A fitted model's guesses for known or invented materials:

[ML-r2SCAN+rVV10] orthorhombic Sb(SH)S [#62], temperature: 300: mean lattice thermal conductivity with one isotope of each element at 300 K by the Boltzmann equation in r2SCAN = 1.9 W/(m K)
[ML-DFT (r2SCAN)] Zr2S(AsS4)2 [Cmce], at 300 K: isotopically pure lattice thermal conductivity = 1.7 W/(m K)
[ML-DFT (r2SCAN)] orthorhombic Ca6SeSO12 [#68], for T = 300 K: isotopically pure lattice thermal conductivity = 4 W/(m K)
[ML-DFT (r2SCAN)] monoclinic Li3Sr2NbN4 [#5]: mean lattice thermal conductivity with one isotope of each element at 300 K by the Boltzmann equation in r2SCAN = 2.7 W/(m K)
[ML-DFT (r2SCAN)] triclinic Al(SO4)F [#2], for T = 300 K: isotopically pure lattice thermal conductivity = 8 W/(m K)
[ML-r2SCAN+U] monoclinic IrScO3 [#14], for T = 300 K: isotopically pure lattice thermal conductivity = 6 W/(m K)
[ML-DFT (r2SCAN)] orthorhombic CaMgO2 [#62], for T = 300 K: isotopically pure lattice thermal conductivity = 8 W/(m K)
[ML-r2SCAN+U] CaTiO3 [I4/mcm], at 300 K: isotopically pure lattice thermal conductivity = 4 W/(m K)
[ML-r2SCAN+rVV10] orthorhombic ZrSnTe3 [#62]: mean lattice thermal conductivity with one isotope of each element at 300 K by the Boltzmann equation in r2SCAN = 1.1 W/(m K)
[ML-r2SCAN+rVV10] CsP4O6I [P6/mmm], at 300 K: isotopically pure lattice thermal conductivity = 6 W/(m K)
[ML-DFT (r2SCAN)] cubic Lu3Al5O12 [#230]: mean lattice thermal conductivity with one isotope of each element at 300 K by the Boltzmann equation in r2SCAN = 7 W/(m K)
[ML-DFT (r2SCAN)] orthorhombic K2CaH3F [#71], for T = 300 K: isotopically pure lattice thermal conductivity = 2.7 W/(m K)
[ML-r2SCAN+rVV10] orthorhombic K2NiBi2 [#63], for T = 300 K: isotopically pure lattice thermal conductivity = 0.6 W/(m K)
[ML-DFT (r2SCAN)] triclinic Nd8BiCr7O24 [#2], for T = 300 K: isotopically pure lattice thermal conductivity = 5 W/(m K)
[ML-r2SCAN+U] tetragonal ZnMn3TeO10 [#102], for T = 300 K: isotopically pure lattice thermal conductivity = 13 W/(m K)
[ML-DFT (r2SCAN)] monoclinic Na2ZnSi3O8 [#4]: mean lattice thermal conductivity with one isotope of each element at 300 K by the Boltzmann equation in r2SCAN = 2.0 W/(m K)